Neural-network predictions:

formula	functional	remark	ideal work of separation (W<sub>sep</sub>) [J m-2]
P-4m2 AlInP2(001) [zincblende (100)] on Fd-3m C(111), fit 2	ML-r2SCAN+rVV10	this method failed a lab check	2.99
orthorhombic Ag<sub>3</sub>Sn(100) on a hexagonal Co(0001) substrate	ML-r2SCAN+rVV10	this method failed a lab check	2.72
monoclinic Y<sub>2</sub>SiO<sub>5</sub>(10-1) on a fcc Rh(100) substrate, lattice match 2	ML-r2SCAN+rVV10	this method failed a lab check	1.52
α-Ta(110) on a rhombohedral CdCN<sub>2</sub>(01-12) substrate	ML-r2SCAN+rVV10	this method failed a lab check	2.49
cubic ZnAl<sub>2</sub>O<sub>4</sub>(100) on a B2 TbMg(110) substrate	ML-r2SCAN+rVV10	this method failed a lab check	3.63
Fm-3m TiN(100) on I-42d CuGaSe2(110)	ML-r2SCAN+rVV10	this method failed a lab check	0.80
hexagonal Sm(0001) on a γ′-Cu<sub>3</sub>Al(100) substrate	ML-r2SCAN+rVV10	this method failed a lab check	2.87
cubic NaCl(100) on an α-NdB<sub>3</sub>O<sub>6</sub>(10-1) substrate	ML-r2SCAN+rVV10	this method failed a lab check	0.40
hexagonal GaN(11-20) on a tetragonal NbPd<sub>3</sub>(001) substrate, lattice match 2	ML-r2SCAN+rVV10	this method failed a lab check	3.79
P-3m1 Sc2C(0001) on C2/c Y2SiO5(10-1)	ML-r2SCAN+rVV10	this method failed a lab check	1.60
NaCl-type NaH(100) on a hexagonal CaIn<sub>2</sub>P<sub>2</sub>(0001) substrate	ML-r2SCAN+rVV10	this method failed a lab check	0.71
R3m MoS2(0001) on R-3m MgAl2Se4(0001)	ML-r2SCAN+rVV10	this method failed a lab check	0.24
orthorhombic Na<sub>2</sub>PtO<sub>2</sub>(011) on a tetragonal Zr<sub>3</sub>GeO<sub>8</sub>(001) substrate	ML-r2SCAN+rVV10	this method failed a lab check	0.94
tetragonal AgGaSe<sub>2</sub>(101) on a rock-salt MgO(100) substrate	ML-r2SCAN+rVV10	this method failed a lab check	0.43
cubic Ca(111) on a trigonal TiS<sub>2</sub>(0001) substrate	ML-r2SCAN+rVV10	this method failed a lab check	2.61
orthorhombic Sr<sub>2</sub>SnS<sub>4</sub>(010) on a tetragonal NbO<sub>2</sub>(101) substrate	ML-r2SCAN+rVV10	this method failed a lab check	1.00
orthorhombic Al<sub>2</sub>TiO<sub>5</sub>(010) on a cubic SiC<sub>2</sub>N<sub>4</sub>(111) substrate	ML-r2SCAN+rVV10	this method failed a lab check	1.07
cubic LaMg<sub>2</sub>(110) on a trigonal Ag<sub>2</sub>F(01-11) substrate	ML-r2SCAN+rVV10	this method failed a lab check	2.73
C49 ZrSi<sub>2</sub>(001) on a tetragonal SnO<sub>2</sub>(100) substrate	ML-r2SCAN+rVV10	this method failed a lab check	2.24
monoclinic Cu<sub>2</sub>SnS<sub>3</sub>(010) on a defect chalcopyrite ZnAl<sub>2</sub>Se<sub>4</sub>(001) substrate, lattice match 2	ML-r2SCAN+rVV10	this method failed a lab check	0.85
Fm-3m Al(110) on I-42d CuGaSe2(110)	ML-r2SCAN+rVV10	this method failed a lab check	1.01
C49 ZrSi<sub>2</sub>(021) on a tetragonal CuGaS<sub>2</sub>(110) substrate	ML-r2SCAN+rVV10	this method failed a lab check	1.08
tetragonal Nd<sub>2</sub>O<sub>2</sub>Te(102) on a pyrite-type PdAs<sub>2</sub>(100) substrate	ML-r2SCAN+rVV10	this method failed a lab check	0.77
monoclinic Hf<sub>2</sub>Te(001) on a hexagonal BeO(10-10) substrate	ML-r2SCAN+rVV10	this method failed a lab check	0.57